Surrogate-model predictions

Calculations on a vacancy of Ge next to a vacancy of Ge in α-quartz GeO2 (P3121) with ML-estimated HSE06 hybrid DFT yield a binding energy E_b (V_Ge[2-] + V_Ge[2-] → (V_Ge-V_Ge)[4-], > 0 is attractive) of -0.03 eV.
With surrogate HSE06 hybrid DFT, we obtain for the O_i–Cr_i pair in m-HfO2 a binding energy E_b (Cr_i[2+] + O_i[2-] → (Cr_i-O_i)[0], > 0 is attractive) of 1.65 eV.